* barium arsenide (BaAs3) [C2/m, #12], (112)-oriented surface: ML-r2SCAN meta-GGA adsorption energy of CO by r2SCAN -0.46 eV
* Ti2GaGe [P21/m], (001) surface: ML-RPBE adsorption energy of N by RPBE -0.88 eV